Learned estimates of DFT results for real and hypothetical materials.

Calculations on C1 La1 Y1 in P3m1 with ML-r2SCAN+rVV10 yield a plasma frequency ω_p of 2.55 eV.
Calculations on Au2 Bi1 Mg1 in P4/mmm with ML-r2SCAN yield a plasma frequency ω_p of 7.29 eV.
With ML-r2SCAN, we obtain for SrAg6Ga in P-1 a plasma frequency ω_p of 4.67 eV.
With ML-r2SCAN, we obtain for Ir1 La1 Zr1 in Ima2 a plasma frequency ω_p of 3.09 eV.
Calculations on As14 Au7 Ca16 La1 Te2 in Amm2 with ML-r2SCAN yield a plasma frequency ω_p of 1.29 eV.
With ML-r2SCAN, we obtain for Ag1 Co2 Te1 in P-3m1 a plasma frequency ω_p of 3.87 eV.
Calculations on Bi7 Fe3 Hf3 in Cmm2 with ML-r2SCAN+rVV10 yield a plasma frequency ω_p of 2.63 eV.
With ML-r2SCAN, we obtain for Sc3 Se6 Y2 in C2/m a plasma frequency ω_p of 4.00 eV.
Calculations on YMg2Ag in Cmcm with ML-r2SCAN yield a plasma frequency ω_p of 4.02 eV.
With ML-r2SCAN, we obtain for Cu5 Ti1 Zn6 in Immm a plasma frequency ω_p of 3.94 eV.
With ML-r2SCAN, we obtain for Ca3 Cu4 Si4 in Immm a plasma frequency ω_p of 4.37 eV.
Calculations on Ni2 Rh8 Ta1 in C2/m with ML-r2SCAN yield a plasma frequency ω_p of 3.49 eV.
Calculations on SrWNiP2 in I-4m2 with ML-r2SCAN yield a plasma frequency ω_p of 2.68 eV.
Calculations on Cu4 Ru1 Zn3 in I4/mmm with ML-r2SCAN yield a plasma frequency ω_p of 4.89 eV.
Calculations on Al4 Pd3 Ru1 in P4/mmm with ML-r2SCAN yield a plasma frequency ω_p of 5.65 eV.
Calculations on Al12 In3 Rh1 in P4/mmm with ML-r2SCAN yield a plasma frequency ω_p of 6.97 eV.
Calculations on CaAu2 in P63/mmc with ML-r2SCAN yield a plasma frequency ω_p of 5.02 eV.
With ML-r2SCAN, we obtain for Ca2 Co9 Zn1 in Cmmm a plasma frequency ω_p of 4.07 eV.
With ML-r2SCAN, we obtain for Al20 Ca1 V2 in Fd-3m a plasma frequency ω_p of 2.65 eV.
Calculations on O40 Sn3 Ti16 W1 in P1 with ML-r2SCAN yield a plasma frequency ω_p of 0.62 eV.
With ML-r2SCAN, we obtain for Ni3 Zn4 in P6_3/m a plasma frequency ω_p of 5.01 eV.
With ML-r2SCAN, we obtain for Lu6 O12 Ru1 in P2/m a plasma frequency ω_p of 0.85 eV.
Calculations on Ga1 Hf2 Ni1 in P-3 with ML-r2SCAN yield a plasma frequency ω_p of 2.48 eV.
With ML-r2SCAN, we obtain for Zr3Mn2Rh in P4/mmm a plasma frequency ω_p of 3.68 eV.